# ML estimates for real and hypothetical materials (not calculations)

| Crystal | Symmetry | Case | Theory | Remark | Result |
|---|---|---|---|---|---|
| monolayer HfS2 on Sn(101) | - | - | ML-r²SCAN+rVV10 with HSE06 band edges | this method failed a lab check | electron barrier 0.3 eV |
| Ca$_{3}$Co$_{2}$O$_{6}$ | C2/m, monoclinic | - | ML-r²SCAN+U | - | bulk modulus 132 GPa |
| Re$_{4}$Ag$_{3}$HO$_{16}$ | P$\bar{4}$, tetragonal | (121)-oriented surface, from the bulk band edges | ML-r2SCAN meta-GGA | - | ionization energy 7.2 eV |
| cubic KMgF$_{3}$(110) covered by tetragonal Ni$_{3}$P(110), coincidence cell 2 | - | - | ML-r²SCAN+rVV10 with HSE06 band edges | this method failed a lab check | electron barrier 3.3 eV |
| glassy 29.1Bi$_{2}$O$_{3}$–50.7ZrO$_{2}$–20.1Ta$_{2}$O$_{5}$ (mol%) | - | - | ML-r²SCAN+rVV10 | a learned potential made the glass | density 7.5 g/cm³ |
| crystalline Zr3SnC4 on amorphous HfO2 with 2 O/nm² between them | - | - | ML-r2SCAN meta-GGA | a learned potential made the glass | unrelaxed work of separation 3.3 J/m² |
| Mg3Y2Cu2PtO10 | C2/m | neutral O vacancy, O-rich | ML-r2SCAN meta-GGA | - | defect formation energy 2.8 eV |
| BiIr3O6 | Cmmm | - | ML-r2SCAN meta-GGA | - | shear modulus 80 GPa |
| Ca$_{2}$Ni$_{8}$P | P$\bar{6}$m2, hexagonal | (0001)-oriented surface | ML-r2SCAN meta-GGA | - | adsorption energy of H by r2SCAN -1.0 eV |
| Pr5CuTl4 | P4/mmm | (105) surface | ML-r2SCAN meta-GGA | - | surface energy 0.8 J/m2 |
| PbSc$_{2}$S$_{4}$ | I$\bar{4}$2d, tetragonal | (001)-oriented surface | ML-r2SCAN meta-GGA | - | surface energy 0.5 J/m2 |
| non-crystalline W$_{61}$B$_{20}$Ni$_{19}$ | - | - | ML-r2SCAN meta-GGA | a learned potential made the glass | density 16.0 g/cm³ |